Machine-learning estimates, not calculations

zinc-blende GaAs, Br_As + V_As complex [+1] | surrogate HSE06 | diffusion barrier 2.71 eV
SiO2 in P3221, vanadium migration by the interstitial mechanism, α-quartz, charge +3 | estimated HSE06 | migration barrier 0.62 eV
3C-SiC, P_Si substitutional defect immediately neighbouring an extra Na atom between lattice sites | ML-HSE06 | neutral complex dissociation energy -0.54 eV
zinc-blende ZnS, Y on Zn's site next to Zr on Zn's site | estimated HSE06 | fixed-charge binding energy (q = 0) 0.46 eV
SiGe, ordered as zinc blende (the real alloy is random), single Bi atom replacing Ge with the Ge monovacancy as its nearest neighbour | surrogate HSE06 | equilibrium binding energy at the conduction band's bottom 1.15 eV
orthorhombic Si2N2O, one N atom in place of a host O atom and a single Mg atom replacing Si on neighbouring sites | estimated HSE06 | binding energy with pair and constituents neutral 1.58 eV
2H-MoS2 in P63/mmc, nearest-neighbour pair of Sb substituting for Mo and substitutional Si on the S site | ML-estimated HSE06 | binding energy for E_F pinned at the valence band's top 0.58 eV
monoclinic HfO2 in P21/c, As_O-Y_Hf pair | ML-predicted HSE06 | binding energy (positive if they attract) (As_O(-1) + Y_Hf(-1) → As_O–Y_Hf(-2)) -0.21 eV